# Machine-learning estimates for possibly hypothetical materials (not first-principles results)

formula  space group  case  functional  result
Cd<sub>2</sub>MnBr<sub>6</sub>  P-31m, No. 162  at 300 K  ML-r2SCAN+rVV10  lattice thermal conductivity κ<sub>l</sub> in the absence of isotopic disorder 1.42 W/(m K)
YTaCo<sub>2</sub>Sb<sub>2</sub>  P2/c, No. 13  temperature: 300  ML-r2SCAN+rVV10  direction-averaged phonon thermal conductivity of the isotopically pure crystal at room temperature from the Boltzmann transport equation with r2SCAN 8.5 W/(m K)
Tl<sub>3</sub>YBi<sub>2</sub>S<sub>6</sub>  C2/m, No. 12  at 300 K  ML-r2SCAN+rVV10  lattice thermal conductivity κ<sub>l</sub> in the absence of isotopic disorder 0.92 W/(m K)
brownmillerite-type dicalcium aluminate  -  -  ML-r²SCAN  direction-averaged phonon thermal conductivity of the isotopically pure crystal at room temperature from the Boltzmann transport equation with r2SCAN 5.5 W/(m K)
WTiNb2O10  Fddd, orthorhombic  -  ML-r²SCAN  direction-averaged phonon thermal conductivity of the isotopically pure crystal at room temperature from the Boltzmann transport equation with r2SCAN 3.6 W/(m K)
CdAg<sub>2</sub>GeTe<sub>5</sub>S<sub>2</sub>  Cm, No. 8  -  ML-r2SCAN+rVV10  direction-averaged phonon thermal conductivity of the isotopically pure crystal at room temperature from the Boltzmann transport equation with r2SCAN 0.52 W/(m K)
Lu3Bi3Sb4  I-43d  at 300 K  ML-r²SCAN  lattice thermal conductivity κ<sub>l</sub> in the absence of isotopic disorder 0.86 W/(m K)
Ba<sub>2</sub>Al<sub>3</sub>BS<sub>8</sub>  Pm, No. 6  at 300 K  ML-r²SCAN  lattice thermal conductivity κ<sub>l</sub> in the absence of isotopic disorder 0.99 W/(m K)
TlSbP<sub>2</sub>O<sub>6</sub>  P2<sub>1</sub>, No. 4  at 300 K  ML-r2SCAN+rVV10  lattice thermal conductivity κ<sub>l</sub> in the absence of isotopic disorder 0.77 W/(m K)
SrGeAs<sub>2</sub>  I-42d, No. 122  temperature: 300  ML-r2SCAN+rVV10  direction-averaged phonon thermal conductivity of the isotopically pure crystal at room temperature from the Boltzmann transport equation with r2SCAN 0.75 W/(m K)
BaHgGeSe<sub>4</sub>  Ama2, No. 40  -  ML-r2SCAN+rVV10  direction-averaged phonon thermal conductivity of the isotopically pure crystal at room temperature from the Boltzmann transport equation with r2SCAN 0.71 W/(m K)
Al<sub>4</sub>V<sub>3</sub>PO<sub>16</sub>  Cm, No. 8  -  ML-r²SCAN  direction-averaged phonon thermal conductivity of the isotopically pure crystal at room temperature from the Boltzmann transport equation with r2SCAN 10.2 W/(m K)
Cs<sub>4</sub>ZnSnY<sub>2</sub>Te<sub>2</sub>  C2, No. 5  -  ML-r²SCAN  direction-averaged phonon thermal conductivity of the isotopically pure crystal at room temperature from the Boltzmann transport equation with r2SCAN 0.48 W/(m K)
KNa11BiNb3O16  Cm  -  ML-r²SCAN  direction-averaged phonon thermal conductivity of the isotopically pure crystal at room temperature from the Boltzmann transport equation with r2SCAN 1.96 W/(m K)
AgLiHgGeS4  I-4  at 300 K  ML-r²SCAN  lattice thermal conductivity κ<sub>l</sub> in the absence of isotopic disorder 0.73 W/(m K)
Sr4SeS3  Pm-3m  -  ML-r²SCAN  direction-averaged phonon thermal conductivity of the isotopically pure crystal at room temperature from the Boltzmann transport equation with r2SCAN 9.1 W/(m K)